Surrogate-model predictions for materials that may not exist (not first-principles results)

ML-r²SCAN run on LiZnInSi3SSe (R-3m) finished: G = 34.6 GPa
ML-r²SCAN run on Tm4Mg3ZnS10 (P-1) finished: G = 41.2 GPa
ML-r²SCAN run on ordered Sr0.2Ca0.8Pd (P4/mmm) finished: G = 23.5 GPa
ML-r²SCAN run on Mn2Sn4Te3Se2S4 (P-3m1) finished: G = 14.2 GPa
ML-r²SCAN+rVV10 run on LaI2Cl (P-1) finished: G = 8.1 GPa
ML-r²SCAN run on ZnMn2S4 (Fd-3m) finished: G = 26.8 GPa
ML-r²SCAN run on ordered Hf0.5Ti0.5AgGe2 (P4mm) finished: G = 57 GPa
ML-r²SCAN+rVV10 run on GaDyO2Cl2 (R3) finished: G = 23.1 GPa